compound & method & remark & result \\
\hline
In$_{0.375}$Al$_{0.0625}$Ga$_{0.5625}$P–GaAsSb (Sb content 93.75%) heterointerface, (110) orientation, at the in-plane lattice constant of GaAs & ML-HSE06 + spin-orbit coupling & this method failed a lab check & VBM of In$_{0.375}$Al$_{0.0625}$Ga$_{0.5625}$P relative to GaAs$_{0.0625}$Sb$_{0.9375}$ -1.57 eV \\
amorphous As53Sb12Te35 & ML-r2SCAN+rVV10 & a learned potential made the glass & Young's modulus 23.1 GPa \\